monoclinic KMoO4H (#14); ML-r²SCAN shifted to the HSE06 gap; ideal solar cell efficiency η (thickness L = 0.5 μm, direct absorption): 0.0 %
CaGa2O4 (Pna21), Eu on Ca's site; ML-HSE (remark: further charges may be stable); E_CBM - E(1+/0): 1.64 eV
trigonal magnesium scandium sulfide (Mg2ScS3) (#164); ML-r²SCAN; solar absorptance of an opaque sample: 69.3 %
tetragonal NbY5Al2 intermetallic (#139); ML-r²SCAN; elastic modulus c13: 45 GPa